Predictions of a model fitted to DFT for real and hypothetical materials

| crystal | space group | system | functional | remark | result |
|---|---|---|---|---|---|
| NiBi2 deposited on SiGe (110) | - | - | ML-r²SCAN | - | interfacial energy 0.36 J/m^2 |
| rhombohedral Cu12Ga | R-3, #148 | Cu_Ga–Ga_Cu double antisite, charge: 0 | ML-r²SCAN | - | antisite pair formation energy (nearby sites) 0.22 eV |
| tetragonal Sc2Pb2O5Se2 | I4/mmm, #139 | - | ML-HSE | - | estimated energy band gap 0.73 eV |
| In(101) on VSi2(11−21) (C40 structure) | - | - | ML-r2SCAN+rVV10 | this method failed a lab check | ideal work of separation 1.61 J/m^2 |
| trigonal ThSnPb2O6 | P3m1, #156 | at 300 K | ML-r²SCAN | - | κ_lat without phonon-isotope scattering 1.68 W m⁻¹ K⁻¹ |
| melt-quenched amorphous Si0.234B0.422N0.344:H (36 at.% H, 1.753 g/cm3) | - | - | ML-r2SCAN+rVV10 | a learned potential made the glass | E_form -0.42 eV per atom |
| monoclinic Mn19Ag12 | C2, #5 | - | ML-r2SCAN, quasi-harmonic to first order | - | mean linear thermal expansion coefficient at 300 K from r2SCAN 17.2 ×10⁻⁶ K⁻¹ |
| IrSn2 deposited on AlGaSb2 (001) | - | - | ML-r²SCAN | - | interfacial energy 0.67 J/m^2 |
| triclinic Hf3Ag24Ge13Se14S26 | P-1, #2 | - | ML-r2SCAN+rVV10 | - | CBM effective mass 0.40 m₀ |
| cubic TaNbTlF7 | I23, #197 | - | ML-r2SCAN+U | - | hole eff. mass 11.0 m₀ |
| Yb2Al10SnIr2Pt | F-43m | - | ML-r²SCAN | - | electron-phonon resistivity at 300 K 49 μΩ-cm |
| NaZr2P3 | Immm | - | ML-HSEsol | - | formation enthalpy -1.12 eV per atom |